{"formula": "Fm-3m HfN(100) on P21/c As2Se3(010)", "xc": "ML-r2SCAN+rVV10", "remark": "this method failed a lab check", "ideal work of separation [J m⁻²]": 1.54}
{"formula": "crystalline MgWC₂ electrode on HfO₂", "xc": "ML-r²SCAN", "remark": "a learned potential made the glass", "unrelaxed work of adhesion [J m⁻²]": 2.11}
{"formula": "Ac₈Mn₆S₁₃Ti₃", "sg": "Pmm2", "xc": "ML-r²SCAN", "plasma frequency ω_p [eV]": 1.51}
{"formula": "β-Ga₀.₅Al₁.₅O₃/β-AlGaO₃ heterostructure grown on β-Al₀.₅Ga₁.₅O₃(001)", "xc": "an ML model of a dielectric-dependent hybrid + spin-orbit coupling", "remark": "this method failed a lab check", "VBM of the first layer relative to the second layer [eV]": -0.17}
{"formula": "Er2GaTe", "sg": "Cmcm", "xc": "ML-r²SCAN", "heat of formation [eV/atom]": -1.15}
{"formula": "Sb (0001) in contact with ZnAl₂O₄ (001) (spinel structure)", "xc": "ML-r2SCAN+rVV10", "remark": "this method failed a lab check", "ideal work of separation [J m⁻²]": 0.36}
{"formula": "KTaO₃/LaIn₀.₅Al₀.₅O₃ heterostructure grown on LaAl₀.₇₅In₀.₂₅O₃(001)", "xc": "an ML model of a dielectric-dependent hybrid + spin-orbit coupling", "remark": "this method failed a lab check", "CBM of the second layer relative to the first layer [eV]": 2.69}
{"formula": "Fr2GeP2", "sg": "Ibam", "case": "(101) surface", "xc": "ML-r2SCAN+rVV10", "surface formation energy [J m⁻²]": 0.29}